Estimated by a model fitted to DFT

We ran ML-predicted r2SCAN+rVV10 on a TiAl$_{3}$(001)/BaNb$_{4}$O$_{6}$(001) junction and found that its interface separation energy is 2 J/m2. We ran ML-predicted r2SCAN+rVV10 on a LuPd(110)/Li$_{3}$NbO$_{4}$(110) junction (remark: this method failed a lab check: work of separation) and found that its interface separation energy is 1.2 J/m2. We ran ML-predicted r2SCAN+rVV10 on a Co$_{2}$MnSi(110)/Ca(110) junction and found that its interface separation energy is 2.3 J/m2. We ran ML-predicted r2SCAN+rVV10 on a HfB$_{2}$(0001)/Y$_{3}$Ge$_{4}$(001) junction and found that its interface separation energy is 3.7 J/m2.